Approximate values from a learned model for materials that may not exist (not simulated directly).

1. a-SiO2/(Nb,Ti)O_x/a-HfO2 (Nb:Ti = 50:50 in the interlayer): ML-DFT-r2SCAN (remark: a learned potential made the glass; this method failed a lab check; the HfO2 is largely crystalline) threshold shift -0.164 V
2. interface of KTa0.75Nb0.25O3 with NaSbO3 on NaSbO3(001): an ML model of a dielectric-dependent hybrid+SOC (remark: this method failed a lab check) electron barrier from the first layer into the second -0.50 eV
3. strontium hafnium oxide Sr4HfO6 (space group #167): ML-DFT-r2SCAN static dielectric constant 19.0
4. amorphous Si36Mg31Mn22Ti11 oxynitride with 31% N: an ML model of a learned potential density 3.31 g/cm³
5. interface of In0.3125Ga0.6875Sb with In0.0625Al0.9375As0.25Sb0.75 on In0.25Ga0.75Sb(001): ML-HSE06+SOC (remark: this method failed a lab check) electron barrier from the first layer into the second 0.49 eV
6. Au(001) on a C40-type TaSi2(10−11) substrate: ML-r2SCAN+rVV10 (remark: this method failed a lab check) work of separation 2.85 J/m²
7. hafnium platinum silicide Hf4PtSi5 (space group #59): ML-DFT-r2SCAN estimated band gap 0.00 eV
8. cobalt vanadium oxide CoVO4 (space group #2): ML-r2SCAN+U+rVV10 electron effective mass 4.9 electron masses
9. a-Al2O3–TiO2 (72.4 mol% Al2O3, 27.6 mol% TiO2): ML-r2SCAN+rVV10 (remark: a learned potential made the glass) density 3.33 g/cm³
10. lead rhodium selenide Pb15RhSe32 (space group #1): ML-DFT-HSE06 estimated band gap 0.21 eV
11. RbIO4 (space group #88): ML-DFT-r2SCAN electronic permittivity 2.56
12. strontium silver aluminum silicide Sr2AgAl4Si3 (space group #115): ML-DFT-r2SCAN bulk modulus 68 GPa
13. Ir (space group #229), dilute Mn solute: ML-DFT-r2SCAN heat of solution from its element -1.02 eV
14. amorphous Si33Zn24Ga22Al21 oxide: ML-DFT-r2SCAN (remark: a learned potential made the glass) static dielectric constant 7.9
15. La21Co2Ge3Te10 (space group #189), Vac_{Ge} (q = 0), Ge-rich: ML-DFT-r2SCAN formation energy 3.12 eV
16. I41/a SrWO4(101) on Pnnm Pd2B(010), fit 2: ML-r2SCAN+rVV10 (remark: this method failed a lab check) work of separation 0.84 J/m²
17. amorphous Si60Al34Ta6 oxide: ML-DFT-r2SCAN (remark: a learned potential made the glass) formation energy -2.96 eV/atom
18. a-Si0.66Y0.27Mg0.07O1.37N0.28: ML-r2SCAN with HSE06's shift (remark: a learned potential made the glass; this method failed a lab check) estimated Tauc gap 5.38 eV
19. Cs3Cd2VS6 (space group C2/c): ML-DFT-r2SCAN electronic permittivity by r2SCAN 4.35
20. P63/mmc Al5C3N(0001) on P21/m ZrSe3(001): ML-r2SCAN+rVV10 (remark: this method failed a lab check) work of separation 0.51 J/m²
21. Ti4Al5 (space group I4/mmm): ML-DFT-r2SCAN formation energy -0.39 eV per atom
22. a-Si0.44Al0.27Sc0.24Ti0.05O1.47N0.18: an ML model of a learned potential density 2.86 g/cm³
23. amorphous Si83Al12La5 oxynitride with 22% N: ML-DFT-HSE06 (remark: a learned potential made the glass) estimated gap with tail states 4.73 eV
24. Ag2BeGeS4 (space group I-4): ML-r2SCAN, quasi-harmonic to first order mean linear thermal expansion at 300 K by r2SCAN 8.2 10⁻⁶/K